formula & symmetry & theory & remark & result \\
\hline
TiN(001)/BaO(110) & - & ML-r²SCAN+rVV10 with HSE06 band edges & - & electron barrier -0.05 eV \\
Ni4ZnIn3 intermetallic & P4/mmm, no. 123 & ML-r2SCAN & - & bulk modulus 142 GPa \\
amorphous Ge36Ga19Se26S19 & - & ML-r²SCAN+D3 & a learned potential made the glass & predicted gap without tail states 1.56 eV \\
interface of SiGe (Ge fraction 0.4375) with Ge, coherently strained to (001)-oriented Ge & - & ML-HSE06 + SOC & this method failed a lab check & hole barrier from the first layer into the second -0.32 eV \\
a-Ge0.11Si0.1Sb0.23S0.56 & - & ML-r²SCAN+D3 & a learned potential made the glass & formation energy -0.32 eV/atom \\
Zr2Cu on Ge(001) & - & ML-r²SCAN with HSE06 band edges & this method failed a lab check & electron barrier 0.43 eV \\
C8H11Br3Pt & P-1, no. 2 & ML-r²SCAN+rVV10 & - & mean electron effective mass 2.51 electron masses \\
amorphous Se46Zn21Y18W15 oxide & - & ML-r²SCAN+rVV10 & a learned potential made the glass & density 4.99 g/cm³ \\
interface of InGaAs (In fraction 0.375) with GaAs, coherently strained to (001)-oriented In0.25Al0.75As & - & ML-HSE06 + SOC & this method failed a lab check & hole barrier from the first layer into the second -0.03 eV \\
interface of InGaP (In fraction 0.5) with Hg0.5Mg0.5S0.875Te0.125, coherently strained to (001)-oriented GaAs & - & ML-HSE06 + SOC & this method failed a lab check & hole barrier from the first layer into the second 0.36 eV \\
GaPSe3S & P1, no. 1 & ML-r²SCAN+rVV10 & without LO-TO splitting & highest zone-center phonon frequency 496 cm⁻¹ \\
Pd3Pb on InGaAs2(001) & - & ML-r2SCAN & - & interface energy 0.33 J/m² \\
monolayer SnO on CuZn(110) & - & ML-r²SCAN+rVV10 & - & unrelaxed work of separation 0.91 J/m² \\
YRh2–Si(111) interface, with Pt segregated at the interface & - & ML-r2SCAN & - & interface energy -1.06 J/m² \\
V3NiIr2 & Cmmm & ML-r2SCAN & - & resistivity at 300 K 23.5 μΩ cm \\
a-SiO2 with a crystalline Ca3TiN4 metal gate & - & ML-r2SCAN & a learned potential made the glass; this method failed a lab check & effective work function 3.23 eV \\